Estimated by a model fitted to DFT

{"compound": "P-6m2 LiPd(10-10) on P63/mmc Ru(10-10)", "method": "ML-r2SCAN+rVV10", "interface separation energy [J m⁻²]": 4.24}
{"compound": "YSe(100) (Fm-3m)/MoB2(01-12) (R-3m)", "method": "ML-r2SCAN+rVV10", "interface separation energy [J m⁻²]": 2.2}
{"compound": "CdSiAs2(110) (I-42d)/MgB4(001) (Pnma)", "method": "ML-r2SCAN+rVV10", "interface separation energy [J m⁻²]": 1.8}
{"compound": "Fm-3m HfC(100) on P4/mmm CoPt(100)", "method": "ML-r2SCAN+rVV10", "interface separation energy [J m⁻²]": 2.9}
{"compound": "Na(110) (Im-3m)/SrNbO3(010) (Pnma)", "method": "ML-r2SCAN+rVV10", "interface separation energy [J m⁻²]": 0.6}
{"compound": "Fm-3m CaF2(111) on Pnna BiTaO4(110)", "method": "ML-r2SCAN+rVV10", "interface separation energy [J m⁻²]": 0.73}
{"compound": "Fd-3m Ge(111) on Fm-3m Mg2Si(111)", "method": "ML-r2SCAN+rVV10", "interface separation energy [J m⁻²]": 1.27}
{"compound": "Cu15Si4(100) (I-43d)/Na(100) (Im-3m)", "method": "ML-r2SCAN+rVV10", "interface separation energy [J m⁻²]": 1.41}
{"compound": "NdS(100) (Fm-3m)/NaF(100) (Fm-3m)", "method": "ML-r2SCAN+rVV10", "remark": "this method failed a lab check: work of separation", "interface separation energy [J m⁻²]": 0.48}
{"compound": "interface between Ag(001) and YAlO3(010) (orthorhombic perovskite structure)", "method": "ML-r2SCAN+rVV10", "remark": "this method failed a lab check: a work of adhesion's change between two substrates", "work of interfacial separation per unit area [J m⁻²]": 1.41}
{"compound": "TiRe(111) (Pm-3m)/NaLuS2(0001) (R-3m)", "method": "ML-r2SCAN+rVV10", "remark": "this method failed a lab check: work of separation", "interface separation energy [J m⁻²]": 1.04}
{"compound": "TiAl3(001) (I4/mmm)/ZrAl3(001) (I4/mmm)", "method": "ML-r2SCAN+rVV10", "interface separation energy [J m⁻²]": 4.15}
{"compound": "Im-3m W(110) on Fm-3m ZrO2(111)", "method": "ML-r2SCAN+rVV10", "remark": "this method failed a lab check: work of separation", "interface separation energy [J m⁻²]": 1.77}
{"compound": "V(110) (Im-3m)/NbIr3(100) (Pm-3m)", "method": "ML-r2SCAN+rVV10", "interface separation energy [J m⁻²]": 6.29}
{"compound": "HgIn(01-12) (R-3m)/Pt(100) (Fm-3m)", "method": "ML-r2SCAN+rVV10", "interface separation energy [J m⁻²]": 3.46}
{"compound": "Pm-3m NdZn(100) on Pnma BaI2(100)", "method": "ML-r2SCAN+rVV10", "remark": "this method failed a lab check: work of separation", "interface separation energy [J m⁻²]": 0.73}
{"compound": "Zr2InN(0001) (P63/mmc)/GaAs(100) (F-43m)", "method": "ML-r2SCAN+rVV10", "remark": "this method failed a lab check: work of separation", "interface separation energy [J m⁻²]": 3.1}
{"compound": "F-43m BP(100) on Fm-3m Cs2PtCl6(100)", "method": "ML-r2SCAN+rVV10", "interface separation energy [J m⁻²]": 0.19}
{"compound": "NbAs(101) (I41md)/In(110) (I4/mmm)", "method": "ML-r2SCAN+rVV10", "interface separation energy [J m⁻²]": 1.86}
{"compound": "SrSn(010) (Cmcm)/CuInS2(101) (I-42d)", "method": "ML-r2SCAN+rVV10", "remark": "this method failed a lab check: work of separation", "interface separation energy [J m⁻²]": 1.14}
{"compound": "P63/mmc V2AlC(0001) on R3m MoS2(0001)", "method": "ML-r2SCAN+rVV10", "remark": "this method failed a lab check: work of separation", "interface separation energy [J m⁻²]": 2.14}
{"compound": "YAg(110) (Pm-3m)/InPO4(011) (Cmcm)", "method": "ML-r2SCAN+rVV10", "remark": "this method failed a lab check: work of separation", "interface separation energy [J m⁻²]": 2.51}
{"compound": "P2/c YTaO4(001) on Pcca BiGaO3(001)", "method": "ML-r2SCAN+rVV10", "interface separation energy [J m⁻²]": 1.41}
{"compound": "Pm-3m LaPb3(111) on Pnma ZrGe(001)", "method": "ML-r2SCAN+rVV10", "interface separation energy [J m⁻²]": 1.56}
{"compound": "TaTe4(100) (P4/mcc)/LaOF(101) (P4/nmm)", "method": "ML-r2SCAN+rVV10", "remark": "this method failed a lab check: work of separation", "interface separation energy [J m⁻²]": 0.37}
{"compound": "Pm-3m NbIr3(100) on P6/mmm VB2(10-11)", "method": "ML-r2SCAN+rVV10", "interface separation energy [J m⁻²]": 4.77}
{"compound": "CuAu(110) (P4/mmm)/NbO(100) (Pm-3m)", "method": "ML-r2SCAN+rVV10", "interface separation energy [J m⁻²]": 3.22}
{"compound": "interface between Sc(0001) and WO2(100) (tugarinovite structure)", "method": "ML-r2SCAN+rVV10", "remark": "this method has passed no lab check, and failed one on pairs that react", "work of interfacial separation per unit area [J m⁻²]": 3.31}
{"compound": "interface between In(101) and GeO2(0001) (quartz structure)", "method": "ML-r2SCAN+rVV10", "remark": "this method failed a lab check: a work of adhesion's change between two substrates", "work of interfacial separation per unit area [J m⁻²]": 0.37}
{"compound": "Im-3m V(110) on Im-3m Fe(100)", "method": "ML-r2SCAN+rVV10", "interface separation energy [J m⁻²]": 5.38}
{"compound": "interface between Ni(111) and Si2N2O(010) (sinoite structure)", "method": "ML-r2SCAN+rVV10", "remark": "this method failed its lab check", "work of interfacial separation per unit area [J m⁻²]": 2.46}
{"compound": "LaMg2(100) (Fd-3m)/SiC(100) (F-43m)", "method": "ML-r2SCAN+rVV10", "remark": "this method failed a lab check: work of separation", "interface separation energy [J m⁻²]": 4.08}